* In (101)/PbWO4 (001) stack: ML-r2SCAN+rVV10 with HSE06 band edges Φ_Bn 0.95 eV
* Ag (111)/LiF (001) stack: ML-r2SCAN+rVV10 with HSE06 band edges Φ_Bn 6.25 eV
* Au (001)/ZnWO4 (010) stack: ML-r2SCAN+rVV10 with HSE06 band edges Φ_Bn 1.16 eV
* Na(110) on SiO2(001) (α-cristobalite structure): ML-r2SCAN+rVV10 with HSE06 band edges Φ_Bn 2.27 eV
* Co (0001)/NaCl (110) stack: ML-r2SCAN+rVV10 with HSE06 band edges Φ_Bn 2.52 eV
* NiAl(110) on SnO2(100) (rutile structure): ML-r2SCAN+rVV10 with HSE06 band edges Φ_Bn -0.47 eV
* Ag (001)/PbWO4 (001) stack: ML-r2SCAN+rVV10 with HSE06 band edges Φ_Bn 1.09 eV
* Fe (110)/BaSO4 (001) stack: ML-r2SCAN+rVV10 with HSE06 band edges Φ_Bn 3.59 eV
* Sn (100)/CeO2 (111) stack: ML-r2SCAN+rVV10 with HSE06 band edges Φ_Bn 0.82 eV
* Pd (111)/MgSiN2 (010) stack: ML-r2SCAN+rVV10 with HSE06 band edges Φ_Bn 3.35 eV
* Pt (001)/Li3PO4 (010) stack: ML-r2SCAN+rVV10 with HSE06 band edges Φ_Bn 4.92 eV
* Pb (001)/LiAlO2 (100) stack: ML-r2SCAN+rVV10 with HSE06 band edges Φ_Bn 2.40 eV
* NiAl (110)/Sr2TiO4 (001) stack: ML-r2SCAN+rVV10 with HSE06 band edges Φ_Bn 0.11 eV
* Ru (0001)/LiF (001) stack: ML-r2SCAN+rVV10 with HSE06 band edges Φ_Bn 6.47 eV
* Zn (0001)/HfSiO4 (101) stack: ML-r2SCAN+rVV10 with HSE06 band edges Φ_Bn 3.27 eV
* Ru (0001)/MgO (110) stack: ML-r2SCAN+rVV10 with HSE06 band edges Φ_Bn 3.14 eV
* Tl(0001) on BN(0001) (layered boron nitride structure): ML-r2SCAN+rVV10 with HSE06 band edges Φ_Bn 2.32 eV
* Cu3Au (111)/corundum-structured In2O3 (0001) stack: ML-r2SCAN+rVV10 with HSE06 band edges Φ_Bn -0.02 eV
* Au (111)/LiF (110) stack: ML-r2SCAN+rVV10 with HSE06 band edges Φ_Bn 6.57 eV
* V (110)/GaPO4 (01−12) stack: ML-r2SCAN+rVV10 with HSE06 band edges Φ_Bn 2.31 eV
* TiN (001)/Sc2O3 (110) stack: ML-r2SCAN+rVV10 with HSE06 band edges Φ_Bn 1.50 eV
* Cd (0001)/Zr-ended SrZrO3 (101) stack: ML-r2SCAN+rVV10 with HSE06 band edges Φ_Bn 1.85 eV
* CuZn(110) on NaCl(001) (rock salt structure): ML-r2SCAN+rVV10 with HSE06 band edges Φ_Bn 3.44 eV
* Be (0001)/CaO (001) stack: ML-r2SCAN+rVV10 with HSE06 band edges Φ_Bn 3.66 eV
* Cd (0001)/YAlO3 (100) stack: ML-r2SCAN+rVV10 with HSE06 band edges Φ_Bn 3.03 eV
* Ag (001)/YF3 (111) stack: ML-r2SCAN+rVV10 with HSE06 band edges Φ_Bn 4.05 eV
* Ti (0001)/YAlO3 (100) stack: ML-r2SCAN+rVV10 with HSE06 band edges Φ_Bn 2.42 eV
* CuPd(110) on TiO2-ended BaTiO3(001) (cubic perovskite structure): ML-r2SCAN+rVV10 with HSE06 band edges Φ_Bn 0.25 eV
* Cu (111)/MgO (110) stack: ML-r2SCAN+rVV10 with HSE06 band edges Φ_Bn 3.15 eV
* Pd (111)/Sn-ended CaSnO3 (010) stack: ML-r2SCAN+rVV10 with HSE06 band edges Φ_Bn 1.90 eV
* Cr(110) on CaZrO3(001) (orthorhombic perovskite structure): ML-r2SCAN+rVV10 with HSE06 band edges Φ_Bn 1.05 eV
* Tl (0001)/BaO-ended BaZrO3 (001) stack: ML-r2SCAN+rVV10 with HSE06 band edges Φ_Bn 1.87 eV